Output of a DFT surrogate for materials that may not exist:

## tetragonal Zn10Nb5TiP4 in P4/m
ML-r2SCAN results
lowest plasmon energy ħω_pl: 18 eV

## rhombohedral Cr2C3O6 in R-3c
ML-r2SCAN results
vibrational contribution to the free energy at 600 K: 15 meV/atom

## orthorhombic Fe2DyLaGe4 in Amm2
ML-r2SCAN results
Young's modulus: 117 GPa

## tetragonal Ca14Ge7B2Pt14 in I4mm
ML-r2SCAN results
VLT (10 nm film): 32 %

## tetragonal PrLiO2 in I4_1/amd
ML-r2SCAN results
remark: 4f moments left out
net magnetic moment μ: 0.00 Bohr magnetons per atom

## monoclinic Sb2AsSe2 in C2/m, at 300 K
ML-r2SCAN+rVV10 results
median group speed of heat-conducting phonon modes: 1.6 km s⁻¹

## monoclinic C4H6P12Cs2I12N2 in C2/m
ML-r2SCAN+rVV10 results
electron DOS effective mass: 1.9 m₀

## Ni(001) on a Ti2N(110) (anti-rutile structure) substrate
ML-r2SCAN+rVV10 results
remark: this method failed a lab check
wetting angle θ: 65 degrees

## cubic Cd8Ba4Te9S3 in P-43m
ML-r2SCAN+rVV10 and r2SCAN results
maximum g33 over all directions: 40 mV m/N

## trigonal Cr2TeO6 in P-31m
ML-r2SCAN+U results
largest gap in the phonon spectrum: 30 cm⁻¹

## Y8HfIn3GaSe5 in Pmm2
ML-r2SCAN results
rms band velocity at the Fermi level: 3.9 ×10⁵ m/s

## monoclinic SnAlPt2Ba in P2_1/m
ML-r2SCAN results
plasma frequency along the direction where it is lowest: 2.9 eV